* KSrCrF₆ (R3): ML-r2SCAN+U volumetric mass density 3.54 g/cc